Estimates, from a fitted model

# ML-estimated fundamental band gap [electronvolts]; ML-estimated thermal conductivity [W/(m K)]; ML-estimated volume per atom [Å³]
CuW0.4Mo0.6O4: 2.13 3.08 11.61
Mg0.8Ca1.2GeS4: 3.08 1.70 22.9
Na3Y0.99Ce0.01P2O8: 7.28 2.03 12.52
KCuSO4F: 2.96 1.98 13.44
Sn0.17Ge0.83Te: 0.59 1.10 28.1
Ba0.2Sr0.8Cu2Se2: 1.94 0.77 21.2
AsH5AuC5ClO: 2.75 1.57 13.07
AlBi2S2BrF4: 2.10 0.96 19.20
InH6ClO4 (C2/c): 5.06 1.85 10.68
Cd0.2Ga0.8Sb0.87Te0.13: 0.68 4.36 29.3
KBiSeO (P4/nmm): 1.26 0.92 24.2
Ge0.75Sn0.25Se: 0.99 0.84 24.2
ZnMg0.5Cd1.5P2: 1.24 1.67 20.3
AuAsO4: 2.69 7.0 15.01
TlEuCl3: 2.57 0.76 30.3
NaDySe2: 3.04 2.61 25.5
Fe2As3BO12: 3.07 4.63 12.18
Mg0.25Sr0.75O: 5.39 3.80 15.21
Bi2Pt(SeO3)4: 2.63 1.29 15.25
Al2Ag2Bi2S3Br8: 2.01 0.349 28.6
P0.5As0.5I3: 2.12 0.64 40.1
Ba2MnK1.86Se1.85Te0.15S2: 2.31 0.98 30.1
AgInMg2Te4: 1.69 1.38 32.6
Te4AgInNi2: 0.34 7.5 25.3
La3Tl2N5: 1.30 4.18 17.58
Ni0.103Cu1.957Zn1.02Ge0.57Si0.41Se4: 1.57 1.87 21.5
Cu0.01Ag0.99HS: 2.49 0.58 16.43
Al0.69In0.31CuSe2: 1.91 2.02 22.4
Gd(NaS)3: 3.37 1.91 23.1
CsTlPb2S6: 1.68 0.63 28.3
Nd2Ge2Se7: 1.53 0.84 26.3
Rb0.92K0.08Bi3Se5: 0.51 0.58 30.8